## Bi2MoO6 (100) grown on KNbO3 (100)
ML-r2SCAN+rVV10 results
remark: this method failed a lab check
work of separation W_sep: 0.85 J m-2

## Cs6MoP4 (0001) (space group P63mc), from the bulk band edges
ML-hybrid DFT (HSE06) results
VBM depth below vacuum: 1.89 eV

## In4Ga6Ge17S2 (space group I4/m)
ML-r2SCANh results
static εr: 19.6

## Li2CsTaTe4 (space group I-42m)
ML-DFT (r2SCAN) results
CBM effective mass: 0.94 m_e

## Sc3InO6 (111) (space group Ia-3)
ML-DFT (r2SCAN) results
VBM depth below vacuum: 6.36 eV

## Ca5La2O8 (space group Immm), (013) surface
ML-r2SCAN+rVV10 results
VBM depth below vacuum: 4.06 eV

## NaLu2Ge3SbO12 (space group P3), (0001) surface, from the bulk band edges
ML-hybrid DFT (HSE06) results
VBM depth below vacuum: 7.45 eV

## CaPtS2 (space group R-3)
ML-hybrid DFT (HSE06) results
estimated VBM–CBM gap: 2.07 eV